Estimates from a network trained on simulations for possibly hypothetical materials:

ML-r2SCAN with HSE06 band edges predicts that a native N interstitial in hexagonal SrYbSi₄N₇ (No. 186) (remark: further charges may be stable) has an E(0/1-) - E_VBM of 2.15 eV.
ML-r2SCAN with HSE06 band edges gives C on P's site in Ga2AsP (P-4m2) (remark: further charges may be stable) an E(0/1-) - E_VBM of 0.02 eV.
ML-r2SCAN with HSE06 band edges gives interstitial S in Ba3Sr2Mo5S20 (Cc) (remark: further charges may be stable) an E(0/1-) - E_VBM of 1.78 eV.
ML-r2SCAN with HSE06 band edges gives a native vanadium interstitial in monoclinic ScVO₂(MoO₃)₂ (No. 14) (remark: further charges may be stable) an E(0/1-) - E_VBM of 1.97 eV.